compound  space group  case  theory  remark  result
Cl1 O3 Rb1 U1  P2$_{1}$/m  T = 300 K  ML-r²SCAN  -  isotopically pure lattice thermal conductivity 1.03 W/(m K)
ordered CuIn$_{0.5}$Al$_{0.5}$Te$_{2}$  I$\bar{4}$  In vacancy defect (VIn)  ML-r2SCAN+rVV10 with HSE06 band edges  further charges may be stable  transition level above valence band (0/-1) 0.07 eV
C$_{13}$H$_{13}$BrN$_{2}$O$_{4}$  P$\bar{1}$  -  ML-r2SCAN+rVV10  -  hole mass 9.2 m_e
strontium yttrium silver telluride SrYAgTe$_{3}$  Cmcm  (010) surface plane  ML-r2SCAN+rVV10  -  surface energy 0.57 J/m²
TlBaF5  Pbcm  Tl vacancy, in the growth that favours it most  ML-r2SCAN+rVV10 with HSE06 band edges  further charges may be stable  formation energy with Fermi level in mid gap 3.72 eV
ZnSTe (Te content 6.25%)–AlGaAs (Al content 25%) heterointerface on a (110) Ge substrate  -  -  ML-HSE06 + SOC  this method failed a lab check  hole barrier from the first layer into the second -0.99 eV
Ir(111) on YB-ended YB2(11−21) (aluminium diboride structure)  -  -  ML-r2SCAN+rVV10  this method failed a lab check  work of separation 4.14 J/m²
C$_{68}$Ga$_{21}$O$_{11}$ glass (density 2.315 g/cm³)  -  -  ML-r2SCAN+rVV10  a learned potential made the glass  formation energy 0.05 eV/atom